Estimates, from a fitted model

ML-estimated band gap [eV]:
KTbTe<sub>2</sub> (No. 166): 2.2
Sn<sub>0.92</sub>Ge<sub>0.08</sub>Se<sub>2</sub>: 1.3
Er<sub>2</sub>Se<sub>2</sub>S: 2.3
Ca<sub>3</sub>B<sub>0.8</sub>Ga<sub>1.2</sub>N<sub>4</sub>: 3.1
Ge<sub>0.06</sub>Sn<sub>0.94</sub>Te: 0.24
MnTl2As4H8O16: 3.4
CdAl4As3.2F0.8S: 1.9
PCoO: 0.9
P-3m1 Ca0.05Ba0.95Zn2As2: 0.44
SeO: 3.1
TbCuSCl<sub>2</sub>: 2.6
Y<sub>8</sub>Tl<sub>4</sub>SiO<sub>20</sub>: 3.5
Na<sub>2</sub>BeP<sub>4</sub>O<sub>12</sub>: 7.9
InHO<sub>1.92</sub>Br<sub>0.08</sub>: 3.8
LiB0.99Ga0.01H4: 8.1
K<sub>3</sub>Y<sub>0.98</sub>Ce<sub>0.02</sub>P<sub>2</sub>O<sub>8</sub>: 7.6
Eu<sub>0.2</sub>Ba<sub>0.8</sub>CO<sub>3</sub>: 3.6
O<sub>4</sub>Pb<sub>2.34</sub>Sn<sub>0.66</sub>: 2.5
Ir5S7: 1.3
Tb<sub>0.95</sub>Er<sub>0.05</sub>Mn<sub>2</sub>O<sub>5</sub>: 1.4
P4/mmm LaInBiO4F: 2.8
Fe<sub>3</sub>Cu<sub>3</sub>Sn<sub>2</sub>Pt<sub>5</sub>Se<sub>20</sub>: 0.43
Ga<sub>2</sub>Se<sub>2.9</sub>S<sub>0.1</sub>: 2.2
K<sub>0.2</sub>Ag<sub>0.8</sub>Zn<sub>2</sub>BBr<sub>2</sub>O<sub>3</sub> (No. 155): 4.6
La3Cu0.95Rb0.05SnS7: 2.3
Zr<sub>0.98</sub>Cu<sub>0.02</sub>S<sub>2</sub>: 1.8
Sr<sub>3</sub>Mg<sub>8</sub>Zn<sub>5</sub>Se<sub>3</sub>O<sub>13</sub>: 3.5
Bi2ReTe2Se3: 0.23
KGaSn<sub>2</sub>S<sub>6</sub>: 2.6
Cs<sub>1.96</sub>Rb<sub>0.04</sub>AgBiBr<sub>6</sub>: 2.1
Ge<sub>0.66</sub>Sn<sub>0.34</sub>Sb<sub>6</sub>Te<sub>10</sub>: 0.36
K<sub>2</sub>Rb<sub>0.95</sub>Na<sub>0.05</sub>Si<sub>2</sub>O: 1.4